Approximate values from a learned model for known or invented materials (not simulated directly).

Calculations on La1 Mn1 Pd2 (space group Pnma) with ML-DFT-r2SCAN yield a heat of formation of -0.65 eV per atom.

Calculations on melt-quenched amorphous Ge31S45Sb24 with ML-r²SCAN+D3 (remark: a learned potential made the glass) yield a formation energy per atom (ΔEf) of -0.12 eV per atom.

Calculations on the (101) surface of Ge1 Li2 S4 Zr1 (space group P2/c) with ML-r²SCAN+D3 yield a surface energy γ of 0.36 J/m².

With ML-r²SCAN+rVV10, we obtain for SrZn4Te2P12 (space group Pbca) (remark: without LO-TO splitting) a highest phonon wavenumber at q = 0 (without LO–TO splitting) of 475 1/cm.

With ML-DFT-r2SCAN, we obtain for Au2 Mg1 O16 S4 (space group Fdd2) a clamped-ion permittivity ε∞ computed with the r2SCAN functional of 3.09.

Calculations on the (110) surface of SrInSi (space group C2/m) with ML-DFT-r2SCAN yield a vacuum work function of 3.13 eV.

With ML-r²SCAN+rVV10, we obtain for Ge2 Mn2 P6 Sn4 Zn1 (space group P2/m) (remark: without LO-TO splitting) a highest phonon wavenumber at q = 0 (without LO–TO splitting) of 343 1/cm.

With ML-DFT-HSE06, we obtain for C12H11Br2CuN3 (space group P2_1) a predicted band gap of 2.81 eV.

Calculations on Ga1 O6 Sm2 (space group P4_2/mnm) with ML-DFT-HSE06 (remark: 4f levels left out) yield a predicted band gap of 0.07 eV.

With ML-r²SCAN+rVV10 with HSE06 band edges, we obtain for NbPd3(001) deposited on RbI(100) (remark: this method failed a lab check) a φBn of 1.11 eV.

Calculations on LuScBHO4 (space group C2) with ML-DFT-r2SCAN yield a static dielectric constant ε0 of 13.8.

Calculations on Ag1 Al2 S2 Sb1 (space group I-4m2) with ML-HSEsol yield a static dielectric constant ε0 of 9.0.

Calculations on Co2MnSi(110) on a Zr3GeO8(101) substrate with ML-r²SCAN+rVV10 (remark: this method failed a lab check) yield a work of separation of 1.58 J/m².

Calculations on monolayer PtS2 on Ru(0001) with ML-r²SCAN+rVV10 with HSE06 band edges (remark: this method failed a lab check) yield a φBn of 1.26 eV.

With ML-r²SCAN+rVV10, we obtain for amorphous Ti52In48 oxide (remark: a learned potential made the glass) a formation energy per atom (E_form) of -2.70 eV per atom.

Calculations on cobalt in molybdenum at 650 K with ML-DFT-r2SCAN yield a grain boundary segregation free energy of -1.05 eV.

With ML-r²SCAN+rVV10, we obtain for the 1L-PtTe2/VS2 interface an ideal work of separation (unrelaxed) of 0.34 J/m².

With ML-r²SCAN+rVV10, we obtain for Pb2Sc5Zr2Cu6 (space group P63/mmc) a heat of formation of -0.32 eV per atom.

Calculations on the (001) surface of Be2 Ca1 N8 Ta2 Zr2 (space group P-1) with ML-DFT-r2SCAN yield a valence band maximum below the vacuum level of 3.48 eV.

Calculations on SiO2 covered by Pb3Ni with ML-DFT-r2SCAN (remark: a learned potential made the glass; this method failed a lab check) yield a metal gate effective work function of 3.95 eV.

With ML-DFT-r2SCAN, we obtain for Ag1 Al1 La3 Sc7 Sn3 (space group Pmma) a heat of formation of -0.52 eV per atom.

With ML-DFT-r2SCAN, we obtain for a-SiO2/a-HfO2 (oxide layer: 75% Pm + 25% Y) (remark: a learned potential made the glass; this method failed a lab check; the HfO2 is largely crystalline) a threshold voltage shift of -0.521 V.

Calculations on the YCrO3(110)/cubic ZnS(110) heterointerface with ML-r²SCAN+rVV10 with HSE06 band edges yield a valence band discontinuity ΔEv (positive if higher in YCrO3) of -0.72 eV.

Calculations on Se_P in Ca5 P3 (space group C2/m) with ML-DD-RSH-CAM (remark: further charges may be stable) yield an ε(0/+1) − Ev of 0.85 eV.

With ML-r²SCAN+rVV10 with HSE06 band edges, we obtain for Ir(001) on K-ended KMgF3(001) (cubic perovskite structure) a φBn of 6.18 eV.

Calculations on H_i in Al1 Rb1 Te2 (space group R-3m) with ML-DD-RSH-CAM (remark: further charges may be stable) yield an ε(-1/0) − Ev of 1.19 eV.

Calculations on La1 Na1 Pb4 Se6 (space group I4_1/amd) with ML-DFT-r2SCAN yield a shear modulus of 25.5 GPa.

With ML-DFT-HSE06, we obtain for Zr_Sc in F3 Sc1 (space group Pm-3m) (remark: further charges may be stable) an ε(0/+1) − Ev of 7.61 eV.

With ML-HSE06 with spin–orbit coupling, we obtain for the In0.375Al0.625As0.875P0.125/In0.5Al0.125Ga0.375P heterojunction, strained to GaAs0.5625Sb0.4375 (110) (remark: this method failed a lab check) a valence band discontinuity ΔEv (positive if higher in In0.375Al0.625As0.875P0.125) of 0.08 eV.

Calculations on the (213) surface of Y2Tc5W10N3 (space group I4/mmm) with ML-DFT-r2SCAN yield a vacuum work function of 4.00 eV.

With ML-r²SCAN with HSE06 band edges, we obtain for Cl on S's site in SrSc2S4 (space group Pnma) (in the growth that favours it most) (remark: further charges may be stable) a formation energy (EF = Eg/2) of -0.35 eV.

Calculations on Na4OI2(001) on an AlInAs2(100) [zincblende (110)] substrate, coincidence cell 4 with ML-r²SCAN+rVV10 (remark: this method failed a lab check) yield a work of separation of 0.21 J/m².